Surrogate-model predictions

ML-estimated r2SCAN+rVV10 predicts that orthorhombic Ag₂BaSnS₄(100) covered by WC-type zirconium monotelluride (10-11) (remark: this method failed a lab check: work of separation) has a work of separation (WoS) of 1.63 J/m2.
ML-estimated r2SCAN+rVV10 predicts that orthorhombic scandium monosilicide (010) covered by trigonal nickel ditelluride (0001) has a work of separation (WoS) of 1.47 J/m2.